Machine-learning estimates, not calculations

{"compound": "F-43m ZnS(110) on C2/m AlNbO4(110)", "method": "ML-estimated r²SCAN+rVV10", "work of separation (WoS) [J/m^2]": 0.6}